Rough figures, taken from calculations and perturbed at random

| Formula | Symmetry | System | Functional | Remark | Result |
|---|---|---|---|---|---|
| ZnS | - | interstitial Ti with charge +1, zinc-blende, unpaired electrons: 3 | approximate r2SCAN | If the spin changes on the way, to 1 unpaired electrons, the barrier in r2SCAN could be as low as 1.22 eV; If the spin changes on the way, to 1 unpaired electrons, the barrier in HSE06 could be as low as 1.34 eV | energy barrier for diffusion (excluding formation) (in all three dimensions) 1.38 eV |
| GaSb | - | +1 state of Cu atom at an interstitial site, zinc-blende | approximate r2SCAN | - | migration barrier (in all three dimensions) 0.15 eV |
| rutile SnO2 | - | mobile interstitial F with charge +1 | approximate HSE06 | - | activation energy for migration (along [1 1 0]) 2.05 eV |
| bulk 2H-MoS2 | - | Co(i) with charge 0, unpaired electrons: 1 | approximate r2SCAN | - | activation energy for migration (within the (0 0 1) plane) 0.91 eV |
| zinc-blende CdTe | - | interstitial Zr carrying total charge +4 | approximate HSE06 | - | energy barrier for diffusion (excluding formation) (in all three dimensions) 2.07 eV |
| ZnO | - | Mn(i)^+2, wurtzite, unpaired electrons: 5 | approximate r2SCAN | - | rate-limiting migration barrier (in all three dimensions) 0.12 eV |
| bixbyite Y2O3 | - | Mg on interstitial sites with charge +2 | approximate r2SCAN | - | rate-limiting migration barrier (in all three dimensions) 1.01 eV |
| SrTiO3 | I4/mcm | Li atom at an interstitial site with charge +1, tetragonal | approximate r2SCAN | - | migration energy (in all three dimensions) 0.85 eV |
| AlAs | - | mobile interstitial P carrying total charge -1, zinc-blende | approximate r2SCAN | - | diffusion barrier (in all three dimensions) 0.64 eV |
| germanium | - | Ge-site B with an adjacent Ge vacancy [-1] | approximate r2SCAN | At the lowest form or the saddle a carrier is only weakly bound, and spreads over much of the supercell | kinetic barrier to long-range diffusion (in all three dimensions) 2.37 eV |
| anatase TiO2 | - | interstitial Na with charge +1 | approximate HSE06 | - | long-range migration barrier (in all three dimensions) 0.18 eV |
| SiO2 | P3221 | interstitial sulfur diffusion, α-quartz, charge -2 | approximate HSE06 | - | migration barrier (along [0 0 1]) 0.37 eV |
| GeO2 | - | +4 state of mobile interstitial Si, rutile | approximate r2SCAN | - | migration energy (along [0 0 1]) 0.84 eV |
| θ-Al2O3 | - | Cl_O-V_O pair in the +3 charge state | approximate HSE06 | - | long-range migration barrier (along [0 1 0]) 2.29 eV |
| LiTaO3 | R3c | diffusing Ge interstitials in the +4 charge state, rhombohedral | approximate HSE06 | - | migration barrier (in all three dimensions) 2.68 eV |
| fcc Ni | - | Zr_Ni–V_Ni pair | approximate r2SCAN | - | long-range migration barrier (in all three dimensions) 1.38 eV |